Values estimated by a neural network for materials that may not exist (not simulated directly)

According to ML-r2SCAN, Zr$_{2}$CoGe$_{3}$ (zirconium cobalt germanide) in Fmmm has a figure of merit ρ$_{0λ}$ of 34.9 ×10⁻¹⁶ Ω m². At the ML-r2SCAN level, Al$_{7}$V$_{3}$In$_{3}$NiIr$_{6}$ in Cm shows a figure of merit ρ$_{0λ}$ of 33.2 ×10⁻¹⁶ Ω m². At the ML-r2SCAN level, Y$_{4}$Cu$_{4}$Bi$_{3}$Te$_{4}$S in P2$_{1}$ shows a figure of merit ρ$_{0λ}$ of 52.4 ×10⁻¹⁶ Ω m². At the ML-r2SCAN level, Zr$_{2}$Fe$_{2}$Sb$_{3}$Au in P4 shows a figure of merit ρ$_{0λ}$ of 30.4 ×10⁻¹⁶ Ω m².